Predictions of a model fitted to DFT for real and hypothetical materials (not calculations):

When Cd0.625Mg0.375Te/Cd0.875Mg0.125Se0.375Te0.625 on CdTe(001) is calculated with ML-HSE06+SOC (remark: this method failed a lab check), the valence-band edge of the first layer above that of the second layer is -0.05 eV.
We ran ML-HSE06+SOC on the In$_{0.25}$Ga$_{0.75}$P$_{0.1875}$Sb$_{0.8125}$/In$_{0.1875}$Ga$_{0.8125}$As$_{0.0625}$Sb$_{0.9375}$ heterojunction, strained to GaAs$_{0.3125}$Sb$_{0.6875}$ (001) (remark: this method failed a lab check) and found that its valence-band edge of the first layer above that of the second layer is -0.14 eV.
When the In$_{0.9375}$Ga$_{0.0625}$As$_{0.625}$P$_{0.375}$/InAlP (18.75% In) heterojunction, strained to In$_{0.75}$Al$_{0.25}$As$_{0.1875}$P$_{0.8125}$ (001) is calculated with ML-HSE06+SOC (remark: this method failed a lab check), the valence-band edge of the first layer above that of the second layer is 0.62 eV.
We ran ML-HSE06+SOC on the GaPSb (68.75% Sb)/GeSn (12.5% Sn) heterojunction, strained to AlAs$_{0.625}$Sb$_{0.375}$ (110) (remark: this method failed a lab check) and found that its valence-band edge of the first layer above that of the second layer is -0.21 eV.